These calculated values have been blurred a little, so none is exact

Calculations on As on Si's site next to interstitial N in diamond cubic Si (space group Fd-3m) with approximate HSE06 hybrid DFT yield a complex binding energy (neutral defects, energy cost of separating the pair) of 1.36 eV.
Calculations on a pair made of N-site C and N-site As in GaN with approximate HSE06 hybrid DFT yield a complex binding energy (As_N^{1+} + C_N^{1+} + h⁺ -> (As_N–C_N)^{3+}, energy cost of separating the pair) of 1.37 eV.
With approximate HSE06 hybrid DFT, we obtain for a pair made of Al-site Ga and Al-site Ga in AlN a complex binding energy (Fermi level at the valence band maximum, energy cost of separating the pair) of -0.02 eV.
Calculations on a pair made of Hf-site Sr and O-site C in o-HfO2 (space group Pca2_1, #29) with approximate HSE06 hybrid DFT yield a complex binding energy (C_O^{1-} + Sr_Hf^{2-} -> (C_O–Sr_Hf)^{3-}, energy cost of separating the pair) of -0.49 eV.
Calculations on a pair made of a vacant O site and O-site F in α-quartz GeO2 with approximate HSE06 hybrid DFT (remark: F_O–v_O(+3) may not be converged) yield a complex binding energy (F_O^{1+} + Va_O^{2+} -> (F_O–Va_O)^{3+}, energy cost of separating the pair) of -0.33 eV.
With approximate HSE06 hybrid DFT, we obtain for Al on Ga's site next to Al on Ga's site in InGaZnO4 (space group P2/m) (an ordered alloy) a complex binding energy (neutral defects, energy cost of separating the pair) of -0.2 eV.
With approximate HSE06 hybrid DFT, we obtain for a pair made of Zr-site Ta and Zr-site Al in monoclinic ZrO2 (space group P2_1/c, #14) a complex binding energy (Al_Zr^{1-} + Ta_Zr^{0} -> (Al_Zr–Ta_Zr)^{1-}, energy cost of separating the pair) of 0.26 eV.
Calculations on a pair made of Hf-site Y and Hf-site La in monoclinic HfZrO4 (space group Pc, #7) (an ordered alloy) with approximate HSE06 hybrid DFT yield a complex binding energy (Fermi level at the conduction band minimum, energy cost of separating the pair) of -0.02 eV.
Calculations on interstitial O next to interstitial O in beta-Ga2O3 (space group C2/m) with approximate HSE06 hybrid DFT yield a complex binding energy (O_i^{1+} + O_i^{1+} -> (O_i–O_i)^{2+}, energy cost of separating the pair) of -0.06 eV.
Calculations on a pair made of the Li interstitial and Si-site B in α-quartz SiO2 (space group P3_221, #154) with approximate HSE06 hybrid DFT yield a complex binding energy (B_Si^{0} + Li_i^{1+} -> (B_Si–Li_i)^{1+}, energy cost of separating the pair) of 0.09 eV.
Calculations on N on C's site next to O on C's site in 3C-SiC (space group F-43m) with approximate HSE06 hybrid DFT yield a complex binding energy (N_C^{1+} + O_C^{0} -> (N_C–O_C)^{1+}, energy cost of separating the pair) of -0.36 eV.
Calculations on F on O's site next to a vacancy of Al in α-Al2O3 (space group R-3c) with approximate HSE06 hybrid DFT (remark: the host may rearrange around F_O–v_Al(+2); the host may rearrange around v_Al(+1); v_Al can rearrange into a lower defect) yield a complex binding energy (F_O^{1+} + Va_Al^{1+} -> (F_O–Va_Al)^{2+}, energy cost of separating the pair) of 0.7 eV.
With approximate HSE06 hybrid DFT, we obtain for a pair made of Hf-site Y and Si-site Al in zircon-type HfSiO4 a complex binding energy (Al_Si^{1-} + Y_Hf^{1-} -> (Al_Si–Y_Hf)^{2-}, energy cost of separating the pair) of -0.61 eV.
Calculations on Cl on O's site next to Ga on Zn's site in wurtzite ZnO (space group P63mc) with approximate HSE06 hybrid DFT yield a complex binding energy (neutral defects, energy cost of separating the pair) of -0.99 eV.
With approximate HSE06 hybrid DFT, we obtain for Nb on Ti's site next to Y on Ti's site in anatase TiO2 (space group I41/amd) (remark: the host may rearrange around Nb_Ti–Y_Ti(+2); the host may rearrange around Y_Ti(+1)) a complex binding energy (Nb_Ti^{1+} + Y_Ti^{1+} -> (Nb_Ti–Y_Ti)^{2+}, energy cost of separating the pair) of 0.02 eV.
Calculations on a pair made of In-site Zn and In-site Si in bixbyite In2O3 (space group Ia-3, #206) with approximate HSE06 hybrid DFT yield a complex binding energy (neutral defects, energy cost of separating the pair) of 2.81 eV.